Estimates, from a fitted model

# ML-estimated bulk modulus K [GPa]; ML-estimated hardness H [HV]
TiBi 72, 278
K0.99Na0.01AlSiO4 58, 673
LaMnN3 140, 817
BaMn7O12 160, 974
Mg0.12Fe0.88O 160, 604
Ca5TaN5 100, 720
K1.4Na0.6MgC2O6 56, 313
Zn6Se3SO15 55, 370